These calculated values have been blurred a little, so none is exact

tungstenite (tungsten disulphide) (P63/mmc), C_S–N_S center by approximate HSE06 hybrid DFT => binding energy Eb (C_S[0] + N_S[−] → (C_S–N_S)[−], energy released on pairing) 0.7 eV
zinc-blende gallium(III) arsenide, Mg_Ga–H_i center by approximate HSE06 hybrid DFT => binding energy Eb (Mg_Ga[−] + H_i[−] → (Mg_Ga–H_i)[2−], energy released on pairing) -0.18 eV
cubic yttrium(III) oxide (Ia-3), Ge_Y–Hf_Y center by approximate HSE06 hybrid DFT => E(2−/−) - E_VBM 5.13 eV
elemental silicon-I, Au_Si–Na_i center by approximate HSE06 hybrid DFT => binding energy Eb (EF at midgap, energy released on pairing) 0.25 eV
rutile germanium oxide (P42/mnm), As_Ge–Ga_Ge center by approximate HSE06 hybrid DFT => binding energy Eb (As_Ge[+] + Ga_Ge[−] → (As_Ge–Ga_Ge)[0], energy released on pairing) 0.46 eV
ordered crystalline indium gallium zinc oxide, interstitial germanium diffusion, q=+2 by approximate r2SCAN meta-GGA => migration barrier along [0 1 0] 1.79 eV
monoclinic gallia, Fe_Ga–Li_i center by approximate HSE06 hybrid DFT => E(0/+) - E_VBM 3.39 eV
monoclinic zirconium oxide (P21/c), Ge_Zr–Ge_Zr center by approximate HSE06 hybrid DFT => E(2−/0) - E_VBM 3.93 eV
ZrN (Fm-3m), S migration by the vacancy mechanism, rock-salt, on N's site, paired with a vacancy of N by approximate r2SCAN meta-GGA => ΔEm for 3D migration 4.16 eV
monoclinic hafnium zirconate (Pc), Al_Hf–Sc_Hf center, an ordered alloy by approximate HSE06 hybrid DFT (remark: the host may rearrange around Al_Hf–Sc_Hf(0)) => binding energy Eb (neutral defects, energy released on pairing) 0.84 eV
periclase (magnesia), F_O–Na_Mg center by approximate HSE06 hybrid DFT => binding energy Eb (F_O[+] + Na_Mg[−] → (F_O–Na_Mg)[0], energy released on pairing) 0.54 eV
wurtzite GaN (P63mc), Cd on Ga's site next to interstitial F by approximate HSE06 hybrid DFT (remark: Cd_Ga–F_i can rearrange into a lower defect) => E(2−/−) - E_VBM 1 eV